These calculated values have been blurred a little, so none is exact.

Note that the approximate DFT (r2SCAN) (2+/+) double donor level above the valence band for Sn substituting for Ga neighboring an O self-interstitial in monoclinic gallia (remark: Sn_Ga–O_i(+1) is lower with its parts further apart) is about -0.1 eV.
With exchange and correlation described by approximate DFT (r2SCAN), the metastable (2+/+) double donor level above the valence band for C substituting for O neighboring F substituting for O in alpha-quartz silicon dioxide (P3_221) (remark: C_O–F_O(+1) has rearranged away from the named sites) is about -0.4 eV.
Going by approximate r2SCAN with HSE06 band edges, the hole barrier height for indium bismuthide on diamond(100) (remark: this method failed its lab check) should be 0.69 eV.
If you need the hole barrier from GaTe into WSSe for a bilayer with WSSe on top of gallium telluride (remark: this method failed a lab check: barrier for holes), approximate r2SCAN+rVV10 with HSE06 band edges gives about -0.1 eV.
In approximate r2SCAN+rVV10 with HSE06 band edges, the hole barrier height associated with the zirconium monotelluride (10-10)/magnesium oxide (100) interface (remark: this method failed a lab check: a barrier's change between two metals on one substrate) is 2.1 eV.
Based on approximate r2SCAN+rVV10 with HSE06 band edges, the hole barrier from ZnAs into LiH for zinc monoarsenide (001) deposited on lithium hydride (100) is estimated at 2.2 eV.
[approximate hybrid DFT (HSE06)] The three-dimensional migration energy for Se migration by the vacancy mechanism in SiC (F-43m, 3C, on Si's site, paired with a vacancy of Si, charge 0, unpaired electrons: 2) (remark: In r2SCAN the search met a form with two or more host atoms on other elements' sites, 1.6 eV under the path's top) is about 5.35 eV.
If you need the electron barrier height for Cmcm ZrSi(001) on Pnma Ca2Si(001) (remark: this method failed a lab check: a barrier's change between two metals on one substrate), approximate r2SCAN+rVV10 with HSE06 band edges gives about 0.4 eV.
Based on approximate r2SCAN (VASP, relaxed, k points: 4, spin orbit: False), the segregation energy with respect to a bulk site for Sn for Si in plane 3 (site 3, with 4 Si as neighbours) at a contact of amorphous Ni0.50Si0.50 on Si, sample 4 is estimated at about -0.1 eV.
The approximate DFT (r2SCAN) number for the metastable (−/2−) double acceptor level above the valence band of C substituting for Al neighboring Cl substituting for O in alpha-aluminium oxide (R-3c) (remark: C_Al–Cl_O(-2) can rearrange into a lower defect; C_Al–Cl_O(-2) has rearranged away from the named sites; C_Al–Cl_O can rearrange into a lower defect) is 4.48 eV.
Entry for Al substituting for Si neighboring F substituting for O in zircon-type ZrSiO4: approximate hybrid DFT (HSE06) pairing energy (neutral pair from neutral constituents, > 0 is attractive) = 6.25 eV.
Method: approximate HSE06 with spin–orbit coupling; property: hole barrier from In0.875Ga0.125As into InAs0.625P0.375; structure: the InxGa1−xAs (x = 0.875)/InAs1−xPx (x = 0.375) heterojunction, strained to InAs (001); value: -0.1 eV.
